a CaSiO3(112) slab in I4/mcm was studied in ML-r2SCAN+U, where its surface energy σ equals 1.1 J/m^2.
a HfTa8MoSn2(100) slab in Cccm was studied in ML-r²SCAN, where its surface energy σ equals 2.2 J/m^2.
The (211) surface of La3O4 in I-43d was studied in ML-r²SCAN, where its surface energy σ equals 0.7 J/m^2.
Within ML-r²SCAN, a HoNiAl(10-10) slab in P-62m is found to have a surface energy σ of 1.6 J/m^2.
Within ML-r²SCAN, the (110) surface of La5Cu2Au in I4/mcm is found to have a surface energy σ of 0.9 J/m^2.
Within ML-r²SCAN, an AcPtAl(100) slab in P213 is found to have a surface energy σ of 1.2 J/m^2.
Within ML-r²SCAN, a ThAgAsO(102) slab in I4/mmm is found to have a surface energy σ of 1.0 J/m^2.
a Cu6GaMg5(001) slab in Cmmm was studied in ML-r²SCAN, where its surface energy σ equals 1.2 J/m^2.
Within ML-r2SCAN+rVV10, a CsMg4Bi3(001) slab in P4/mmm is found to have a surface energy σ of 0.3 J/m^2.
Within ML-r²SCAN, a Hf3SiN(130) slab in Cmcm is found to have a surface energy σ of 1.8 J/m^2.
a NiTiF6(2-1-16) slab in R-3 was studied in ML-r2SCAN+U+rVV10, where its surface energy σ equals 0.6 J/m^2.
The (01-18) surface of TaPd in R-3m was studied in ML-r²SCAN, where its surface energy σ equals 2.2 J/m^2.